Estimates for ideal, clean interfaces

According to ML-estimated r²SCAN+rVV10, a film of hexagonal BeO(0001)A on wolframite InNbO₄(010) has a work of separation of 1.9 J/m².
According to ML-estimated r²SCAN+rVV10, a film of CsCl-type TbZn(110) on orthorhombic Ni₂Ge(100) has a work of separation of 2.8 J/m².
According to ML-estimated r²SCAN+rVV10, a film of cubic CoGa(110) on monoclinic Ni₃Sn₄(100) has a work of separation of 2.8 J/m².
According to ML-estimated r²SCAN+rVV10, a film of body-centered tetragonal In(110) on tetragonal Ti₅Te₄(110) has a work of separation of 0.7 J/m².
At the ML-estimated r²SCAN+rVV10 level, a film of tetragonal Ta₃B₂(111) on hexagonal VP(10-10) shows a work of separation of 3.6 J/m².
According to ML-estimated r²SCAN+rVV10, a film of cubic RuAl(100) on cubic InSb(110) (remark: this method failed a lab check: work of separation) has a work of separation of 3.1 J/m².
According to ML-estimated r²SCAN+rVV10, I4/mcm Pt3Ge(211) on P63/m Nb3S4(10-10) has a work of separation of 2.2 J/m².
At the ML-estimated r²SCAN+rVV10 level, a film of cubic SrTl(110) on ilmenite-type CaSnO₃(10-14) (remark: this method failed a lab check: work of separation) shows a work of separation of 1.3 J/m².
At the ML-estimated r²SCAN+rVV10 level, a film of monoclinic MoO₂(100) on tetragonal ZrH₂(112) shows a work of separation of 2.5 J/m².
According to ML-estimated r²SCAN+rVV10, a film of δ-NbN(100) on orthorhombic ScSi(010) has a work of separation of 1.8 J/m².
According to ML-estimated r²SCAN+rVV10, a film of tetragonal ZrSiS(001) on orthorhombic VB(111) has a work of separation of 1.5 J/m².
According to ML-estimated r²SCAN+rVV10, a film of β-YSF(10-10) on rhombohedral KHoS₂(10-14) has a work of separation of 0.5 J/m².
According to ML-estimated r²SCAN+rVV10, Zn(0001) on TiC(001) (rock salt structure) (remark: this method has passed no lab check, and failed one on pairs that react) has a work of separation of 1.8 J/m².
At the ML-estimated r²SCAN+rVV10 level, P63/mmc Ta4AlC3(0001) on Fd-3m HfW2(110) shows a work of separation of 4.9 J/m².
At the ML-estimated r²SCAN+rVV10 level, CoAl(110) on top of MgB-terminated MgB₂(10−14) (remark: this method has passed no lab check, and failed one on pairs that react) shows a work of separation of 2.6 J/m².
At the ML-estimated r²SCAN+rVV10 level, P-3m1 TiSe2(0001) on Cmcm InPO4(112) (remark: this method failed a lab check: work of separation) shows a work of separation of 0.2 J/m².